Formula	Functional	Remark	Formation energy E_f [eV per atom]
glassy Ge32As26Sb10S32	ML-r²SCAN+D3	a learned potential made the glass	-0.04
glassy Ge3Si17Te59Se21	ML-r²SCAN+D3	a learned potential made the glass	-0.05
glassy (Al2O3)0.667(SiO2)0.333	ML-r²SCAN	a learned potential made the glass	-3.07
glassy (MgO)0.66(TiO2)0.34	ML-r²SCAN	a learned potential made the glass	-2.92
glassy Ta0.47Si0.4Y0.13O1.605N0.377	ML-r²SCAN	a learned potential made the glass	-2.63
amorphous Si45Y32Al23 oxide	ML-r²SCAN	a learned potential made the glass	-3.26
non-crystalline silicon yttrium magnesium oxynitride (Y/(Si+Y+Mg) = 0.16, Mg/(Si+Y+Mg) = 0.08, N/(N+O) = 0.05)	ML-r²SCAN	a learned potential made the glass	-2.93
glassy Ga12Ge9Te33S46	ML-r²SCAN+D3	a learned potential made the glass	-0.22
glassy (SiO2)0.75(MgO)0.25	ML-r²SCAN	a learned potential made the glass	-2.91
amorphous As15Si28Se57	ML-r²SCAN+D3	a learned potential made the glass	-0.28
glassy Si5Sb21Te61Se13	ML-r²SCAN+D3	a learned potential made the glass	-0.01
glassy Si0.55Y0.24In0.13Mg0.08O0.941N0.529	ML-r²SCAN	a learned potential made the glass	-2.34
amorphous Sb76Sc15Y9 oxynitride with 18% N	ML-r²SCAN	a learned potential made the glass	-1.81
glassy Ga37Sb12S51	ML-r²SCAN+D3	a learned potential made the glass	-0.56
glassy Te0.76Sc0.24O1.187N0.462	ML-r²SCAN	a learned potential made the glass	-1.48
glassy (SiO2)0.785(Al2O3)0.105(TiO2)0.11	ML-r²SCAN	a learned potential made the glass	-2.96
glassy Si0.57Mg0.28Sr0.15O1.283N0.192	ML-r²SCAN	a learned potential made the glass	-2.74
amorphous Si52Ta48 oxide	ML-r²SCAN	a learned potential made the glass	-2.92
glassy GeON0.667	ML-r²SCAN	a learned potential made the glass	-1.42
amorphous Si17As21Se44Te18	ML-r²SCAN+D3	a learned potential made the glass	-0.15
glassy Si3Sb9Se79S9	ML-r²SCAN+D3	a learned potential made the glass	0.00
amorphous Si62Al34Ta4 oxide	ML-r²SCAN	a learned potential made the glass	-2.96
glassy Ga22Si11Se54S13	ML-r²SCAN+D3	a learned potential made the glass	-0.48
amorphous Te78Mg22 oxynitride with 18% N	ML-r²SCAN	a learned potential made the glass	-1.49
amorphous Sb14Si17Se69	ML-r²SCAN+D3	a learned potential made the glass	-0.27
glassy Ge22As9Te49Se20	ML-r²SCAN+D3	a learned potential made the glass	0.01
amorphous Ge26Si10Te64	ML-r²SCAN+D3	a learned potential made the glass	0.05
glassy Si0.42Ti0.42Y0.16O1.083N0.558	ML-r²SCAN	a learned potential made the glass	-2.42
amorphous Se76La24 oxynitride with 20% N	ML-r²SCAN	a learned potential made the glass	-1.75
glassy Ge47As29S24	ML-r²SCAN+D3	a learned potential made the glass	-0.02
non-crystalline silicon yttrium aluminum oxynitride (Y/(Si+Y+Al) = 0.43, Al/(Si+Y+Al) = 0.07, N/(N+O) = 0.14)	ML-r²SCAN	a learned potential made the glass	-3.05
glassy Ge15Si18Se67	ML-r²SCAN+D3	a learned potential made the glass	-0.29